Machine-learning estimates, not calculations

compound & method & remark & result \\
\hline
tetragonal Mo₅Si₃ (101) with a cubic TmAu (110) overlayer & surrogate r²SCAN+rVV10 & - & work of separation (WoS) 3.07 J m⁻² \\
CsCl-type TmTl (111) with a tetragonal TiAl (001) overlayer & surrogate r²SCAN+rVV10 & - & work of separation (WoS) 2.83 J m⁻² \\
hexagonal LiO (101̄0) with a trigonal SnS₂ (0001) overlayer & surrogate r²SCAN+rVV10 & - & work of separation (WoS) 0.33 J m⁻² \\
pyrite-type PdAs₂ (110) with a monoclinic Nb₂Se₃ (101̄) overlayer & surrogate r²SCAN+rVV10 & - & work of separation (WoS) 0.63 J m⁻² \\
cubic Ir (111) with a CsCl-type ThTe (111) overlayer & surrogate r²SCAN+rVV10 & - & work of separation (WoS) 3.98 J m⁻² \\
emplectite BiCuS₂ (001) with a chalcopyrite-type CuPN₂ (110) overlayer & surrogate r²SCAN+rVV10 & - & work of separation (WoS) 0.83 J m⁻² \\
MoO₂ (100)–Al (001) interface & surrogate r²SCAN+rVV10 & this method has passed no lab check, and failed one on pairs that react & interfacial cleavage energy 2.2 J m⁻² \\
orthorhombic HfSi₂ (001) with a fcc Al (100) overlayer & surrogate r²SCAN+rVV10 & - & work of separation (WoS) 2.35 J m⁻² \\
NaF (001)–Zr (0001) interface & surrogate r²SCAN+rVV10 & this method failed a lab check: a work of adhesion's change between two substrates & interfacial cleavage energy 0.59 J m⁻² \\
TaC (110)–Nb (110) interface & surrogate r²SCAN+rVV10 & this method has passed no lab check, and failed one on pairs that react & interfacial cleavage energy 5.27 J m⁻² \\
polar orthorhombic hafnia-type ZrO₂ (100)–Ce (001) interface & surrogate r²SCAN+rVV10 & this method failed a lab check: a work of adhesion's change between two substrates & interfacial cleavage energy 2.16 J m⁻² \\
rhombohedral CaCO₃ (0001) with a hexagonal Pr (0001) overlayer & surrogate r²SCAN+rVV10 & this method failed a lab check: work of separation & work of separation (WoS) 0.97 J m⁻² \\
orthorhombic Cu₃Ge (100) with an orthorhombic Ir₂Si (010) overlayer & surrogate r²SCAN+rVV10 & - & work of separation (WoS) 3.28 J m⁻² \\
orthorhombic Si₂N₂O (110) with a tetragonal TeO₂ (100) overlayer & surrogate r²SCAN+rVV10 & - & work of separation (WoS) 1.26 J m⁻² \\
cubic Mo₃Si (100) with a hexagonal Re (0001) overlayer & surrogate r²SCAN+rVV10 & - & work of separation (WoS) 5.13 J m⁻² \\
tetragonal ZrO₂ (001) with a rhombohedral MgCN₂ (011̄2) overlayer & surrogate r²SCAN+rVV10 & - & work of separation (WoS) 0.95 J m⁻² \\
cubic YB₆ (111) with a cubic ScAl₃ (111) overlayer & surrogate r²SCAN+rVV10 & - & work of separation (WoS) 2.98 J m⁻² \\
orthorhombic TiP₂S₆ (100) with a L12 VIr₃ (100) overlayer & surrogate r²SCAN+rVV10 & this method failed a lab check: work of separation & work of separation (WoS) 2.55 J m⁻² \\
CaCO₃ (101̄4)–W (110) interface & surrogate r²SCAN+rVV10 & this method failed a lab check: a work of adhesion's change between two substrates & interfacial cleavage energy 0.88 J m⁻² \\
orthorhombic Ca₂SnO₄ (010) with a SnSe (111) (Cmcm) overlayer & surrogate r²SCAN+rVV10 & - & work of separation (WoS) 1.1 J m⁻² \\
rhombohedral Al₂O₃ (0001) with a cubic BaMoO₃ (111) overlayer & surrogate r²SCAN+rVV10 & this method failed a lab check: work of separation & work of separation (WoS) 2.68 J m⁻² \\
I4/mmm ZrH2(101) on I-42m Cu2HgGeS4(110) & surrogate r²SCAN+rVV10 & this method failed a lab check: work of separation & work of separation (WoS) 1.37 J m⁻² \\
cuprite Cu₂O (111) with a L12 ThRh₃ (111) overlayer & surrogate r²SCAN+rVV10 & this method failed a lab check: work of separation & work of separation (WoS) 2.76 J m⁻² \\
Pm-3m ScRh3(110) on Amm2 BaTiO3(100) & surrogate r²SCAN+rVV10 & this method failed a lab check: work of separation & work of separation (WoS) 2.26 J m⁻² \\